Estimates, from a fitted model

# ML-estimated c-axis lattice constant [angstroms]; ML-estimated Debye temperature [K]; ML-estimated bulk modulus [GPa]; ML-estimated shear modulus μ [GPa]
K4Si2Au7 (space group R-3m): 16.26 153 39.0 15.0
Cs2MgF4 (space group I4/mmm): 15.24 250 34.0 17.3
Bi3.79S2.3Se0.7 (space group No. 166): 37.55 164 46.7 19.2
GaAgCl4 (space group P-42c): 11.59 142 13.7 5.4
Li0.75CoO1.96In0.04 (space group No. 166): 17.21 550 145 75
Sr3TbRhS6 (space group No. 167): 14.06 292 67 34.9
SrNdFeO4 (space group I4/mmm): 12.71 441 141 68
Br0.04Cl1.96 (space group P63/mmc): 8.01 146 5.9 3.63
TmAlIn5Co6 (space group P6/mmm): 7.62 324 127 59
CuFeP (space group No. 189): 3.478 398 142 69
LiTlTe2 (space group No. 166): 13.66 134 24.9 9.7
Li3Ca0.2Ba0.8MnN3 (space group No. 148): 11.60 458 72 48.5
Sr2Sb4SiS10 (space group No. 135): 10.51 220 31.0 16.4
Cs9SmSe6 (space group No. 87): 9.62 115 15.5 6.7
YAlSi0.17Ge0.83 (space group No. 109): 10.44 419 86 55
NaGa2AgSe4 (space group No. 122): 11.08 189 41.8 12.9
CePSb (space group No. 189): 6.98 258 68 39.6
CaNdCoO4 (space group I4/mmm): 12.59 462 142 73
PrCdPO (space group No. 129): 15.01 321 92 45.9
BaCaSbF (space group P4/nmm): 11.79 235 39.1 20.9
Cs2Ta6TeCl18 (space group No. 148): 19.07 166 26.0 13.5
K2GeSi3O9 (space group No. 176): 9.74 577 91 54
Ni3Sn2Se2 (space group No. 166): 15.90 252 78 35.2
RbBa2Nb3O10 (space group No. 123): 15.46 384 90 53
TaTiO (space group No. 129): 6.87 415 216 109
Ti2AlC0.4039N0.392O0.0041 (space group No. 194): 15.53 692 148 114
Zr2SbC (space group No. 194): 13.90 392 145 80
MgCr2O7 (space group No. 137): 7.53 326 26.9 17.0
Zr2Al0.08Sn0.92C (space group P63/mmc): 16.30 421 144 82
Mo5Fe2B6 (space group No. 166): 7.67 697 306 187
Sm4Zr2S3O7 (space group No. 141): 12.28 395 130 65
Ba3Ni8Te4 (space group No. 186): 10.16 191 61 23.8